Calculated results with some random noise added

| Crystal | Space group | System | Theory | Migration barrier (in all three dimensions) [eV] |
|---|---|---|---|---|
| corundum aluminum(III) oxide | No. 167 | migration of the Ga interstitial, q=+1 | approximate HSE | 1.82 |